Estimated by a model fitted to DFT

Compound, Functional, Remark, Result
Fm-3m Ag(111) on I41md NbP(101), ML-r2SCAN+rVV10, -, work per unit area to separate the interface into two free surfaces 2.08 J m-2
C2/m Ni3Sn4(001) on Pm-3m MgAg(111), ML-r2SCAN+rVV10, -, work per unit area to separate the interface into two free surfaces 1.79 J m-2
LaSF(101) (P4/nmm) with an Ag(100) (Fm3̄m) overlayer, ML-r2SCAN+rVV10, this method failed a lab check: work of separation, work per unit area to separate the interface into two free surfaces 0.91 J m-2
Ca₂Ge(011) (Pnma) with a ZrB₁₂(110) (Fm3̄m) overlayer, ML-r2SCAN+rVV10, this method failed a lab check: work of separation, work per unit area to separate the interface into two free surfaces 2.85 J m-2
Ru(0001) on YTaO4(−111) (M′-fergusonite structure), ML-r2SCAN+rVV10, this method failed a lab check: a work of adhesion's change between two substrates, reversible work per unit area to separate the interface into two free surfaces 1.24 J m-2
ThCl₄(101) (I4₁/amd) with a Li₃NbO₄(110) (I4̄3m) overlayer, ML-r2SCAN+rVV10, -, work per unit area to separate the interface into two free surfaces 0.78 J m-2
Ag₄SiO₄(110) (P4₂/n) with an AlPO₄(101̄0) (P3₁21) overlayer, ML-r2SCAN+rVV10, -, work per unit area to separate the interface into two free surfaces 1.28 J m-2
Mo(110) on MgB2(10−11) (aluminium diboride structure), ML-r2SCAN+rVV10, "this method has passed no lab check, and failed one on pairs that react", reversible work per unit area to separate the interface into two free surfaces 4.01 J m-2
I4/mmm TiAl3(101) on Pmn21 Cu3AsS4(010), ML-r2SCAN+rVV10, this method failed a lab check: work of separation, work per unit area to separate the interface into two free surfaces 2.71 J m-2
MgAu(110) (Pm3̄m) with a Co₂FeAl(110) (Fm3̄m) overlayer, ML-r2SCAN+rVV10, -, work per unit area to separate the interface into two free surfaces 2.87 J m-2
SrCu₂O₂(100) (I4₁/amd) with a TaIr₃(111) (Pm3̄m) overlayer, ML-r2SCAN+rVV10, this method failed a lab check: work of separation, work per unit area to separate the interface into two free surfaces 2.23 J m-2
WB(001) (I4₁/amd) with a Hf₂Si(001) (I4/mcm) overlayer, ML-r2SCAN+rVV10, -, work per unit area to separate the interface into two free surfaces 4.72 J m-2
MgCl₂(0001) (P3̄m1) with a NdHg(100) (Pm3̄m) overlayer, ML-r2SCAN+rVV10, this method failed a lab check: work of separation, work per unit area to separate the interface into two free surfaces 0.26 J m-2
Ta(111) (Im3̄m) with a Tb(0001) (P6₃/mmc) overlayer, ML-r2SCAN+rVV10, -, work per unit area to separate the interface into two free surfaces 3.56 J m-2
MgPd(110) (Pm3̄m) with a BaNb₄O₆(001) (P4/mmm) overlayer, ML-r2SCAN+rVV10, -, work per unit area to separate the interface into two free surfaces 1.21 J m-2
Fm-3m ScSb(100) on P4/mmm MnPt(101), ML-r2SCAN+rVV10, -, work per unit area to separate the interface into two free surfaces 2.19 J m-2
Pmmn Ag3Sn(001) on Fm-3m Co(110), ML-r2SCAN+rVV10, -, work per unit area to separate the interface into two free surfaces 2.7 J m-2
BN(0001) (P6₃/mmc) with a RuAl(111) (Pm3̄m) overlayer, ML-r2SCAN+rVV10, this method failed a lab check: work of separation, work per unit area to separate the interface into two free surfaces 0.86 J m-2
Pmn21 Cu3PSe4(010) on Pnma YCuS2(100), ML-r2SCAN+rVV10, -, work per unit area to separate the interface into two free surfaces 0.72 J m-2
Fd-3m LaNi2(100) on Ibam Ba2ZnBi2(010), ML-r2SCAN+rVV10, this method failed a lab check: work of separation, work per unit area to separate the interface into two free surfaces 1.39 J m-2
BaCu₂O₂(001) (I4₁/amd) with a MnAl(001) (P4/mmm) overlayer, ML-r2SCAN+rVV10, this method failed a lab check: work of separation, work per unit area to separate the interface into two free surfaces 1.92 J m-2
BaTe₃(001) (P4̄2₁m) with a Cu₂ZnGeSe₄(001) (I4̄2m) overlayer, ML-r2SCAN+rVV10, -, work per unit area to separate the interface into two free surfaces 0.38 J m-2
Cu(111) (Fm3̄m) with a BaAg₅(112̄1) (P6/mmm) overlayer, ML-r2SCAN+rVV10, -, work per unit area to separate the interface into two free surfaces 2.14 J m-2
VB₂(101̄2) (P6/mmm) with a Pd(110) (Fm3̄m) overlayer, ML-r2SCAN+rVV10, -, work per unit area to separate the interface into two free surfaces 4.42 J m-2